* ZnO(0001) contacted by HfNi₂Ga: ML-r²SCAN with HSE06 band edges (remark: this method failed a lab check) Schottky barrier height for electrons -0.91 eV
* Mg3Sr9Bi4I12 [R-3m], interstitial Br: an ML model of the study of a defect (r²SCAN, against HSE06's band edges, with one trapped carrier's self-interaction removed) (remark: further charges may be stable) ΔHf of the defect at EF = E_VBM + Eg/2 in its most favorable growth limit 1.40 eV
* LuOCl [P4/nmm]: ML-r2SCAN (remark: without LO-TO splitting) highest phonon wavenumber at q = 0 (without LO–TO splitting) 558 cm⁻¹
* β-Al₀.₅Ga₁.₅O₃/β-Al₀.₅In₀.₂₅Ga₁.₂₅O₃, strained to β-AlGaO₃ (2̄01): an ML model of a dielectric-dependent hybrid + SOC (remark: this method failed a lab check) barrier height for electrons going from β-Al₀.₅Ga₁.₅O₃ to β-Al₀.₅In₀.₂₅Ga₁.₂₅O₃ -0.14 eV
* In0.9375Al0.0625As0.875Sb0.125/In0.125Al0.875As0.25Sb0.75 on In0.425Ga0.575As(110): ML-HSE06 + SOC (remark: this method failed a lab check) barrier height for electrons going from In₀.₉₃₇₅Al₀.₀₆₂₅As₀.₈₇₅Sb₀.₁₂₅ to In₀.₁₂₅Al₀.₈₇₅As₀.₂₅Sb₀.₇₅ 0.67 eV
* amorphous Ge₀.₄Sb₀.₃₁Te₀.₀₉Se₀.₂: ML-r²SCAN+rVV10 (remark: a learned potential made the glass) volumetric mass density 5.46 g/cm^3
* orthorhombic ScGdO₃: ML-HSE06, on the structure from r²SCAN HSE06 electronic dielectric constant 4.19
* tetragonal GaHg₂Co [#123]: ML-r2SCAN elastic shear modulus 20.3 GPa
* rhombohedral Mo₃Ti₈Pu₃Y₄ [#166]: ML-r2SCAN elastic shear modulus 33.1 GPa
* BaCuScTeSe2 [Cmcm], neutral Se vacancy, Se-rich: ML-r²SCAN+rVV10 energy of formation 3.72 eV
* cubic CuLi₂As [#216]: ML-DD-r²SCANH with spin-orbit coupling estimated band gap 1.00 eV
* GaAs₀.₆₂₅Sb₀.₃₇₅/GaSb, strained to GaSb (110): ML-HSE06 + SOC (remark: this method failed a lab check) barrier height for holes going from GaAs₀.₆₂₅Sb₀.₃₇₅ to GaSb -0.14 eV
* tetragonal Nb₄CsO₆ [#82]: ML-r2SCAN formation energy per atom -2.41 eV per atom
* Si₀.₂₈₁₂₅Ge₀.₅₉₃₇₅Sn₀.₁₂₅/ZnSe, strained to ZnSe (110): ML-HSE06 + SOC (remark: this method failed a lab check) barrier height for holes going from Si₀.₂₈₁₂₅Ge₀.₅₉₃₇₅Sn₀.₁₂₅ to ZnSe 1.60 eV
* monoclinic Ta₁₁HfSi₂₄ [#5]: ML-PBEsol electrical resistivity at 300 K 36.8 micro-ohm cm
* trigonal AuRh₂MgTm₂ [#164]: ML-PBEsol + SOC electrical resistivity at 300 K 17.8 micro-ohm cm
* Sm2SiO4F2 [Pnma], at 300 K: ML-r2SCAN lattice thermal conductivity without isotope scattering 3.05 W m-1 K-1
* monoclinic La₄GeFSe₂ [#10]: ML-r²SCAN+rVV10 elastic shear modulus 36.8 GPa
* Sc3TeBr4Cl3 [P1]: ML-r²SCAN+rVV10 estimated band gap 2.34 eV
* tetragonal AuFeTi₄ [#123]: ML-r2SCAN plasma frequency ωp 3.49 eV
* Ta4MnFe [P4/mmm]: ML-r2SCAN elastic shear modulus 93 GPa
* amorphous Si87Ta9Ti4 oxynitride with 21% N: ML-r2SCAN (remark: a learned potential made the glass) estimated Eg (with band tails) 2.42 eV
* C2H4N4O3Te [P21/c]: ML-r²SCAN+rVV10 conduction-band effective mass 3.9 m_e
* Pb(001)/Sr₂TiO₄(001): ML-r²SCAN+rVV10 with HSE06 band edges Schottky barrier height for electrons 0.99 eV
* trigonal Sb₄SiTe₇ [#164], (011̄4)-oriented surface: ML-r²SCAN+D4 surface formation energy 0.31 J m-2
* RuO₂(110)/1L-SnO: ML-r²SCAN+rVV10 with HSE06 band edges (remark: this method failed a lab check) Schottky barrier height for electrons 2.32 eV
* tetragonal ordered Mg₀.₅Hg₀.₃₇₅Zn₀.₁₂₅ [#123], (001)-oriented surface: ML-r2SCAN surface formation energy 0.67 J m-2
* Ca4Al2Si2O11 [C2], Au on O's site: ML-HSE06 (remark: further charges may be stable) E(+/0) - E_VBM 3.10 eV
* rhombohedral InMn₃TiC₃ [#160], neutral missing indium atom, indium chemical potential at its upper limit: ML-r2SCAN energy of formation 1.21 eV
* AgMg(110)/Ta₂O₅(100): ML-r²SCAN+rVV10 (remark: this method failed a lab check) ideal work of separation 1.03 J m-2
* hexagonal Ga₃Cr₄Zr₃MgSi [#186]: ML-PBEsol formation energy per atom -0.25 eV per atom
* orthorhombic AlPt₄Hf [#71]: ML-PBEsol electrical resistivity at 300 K 14.3 micro-ohm cm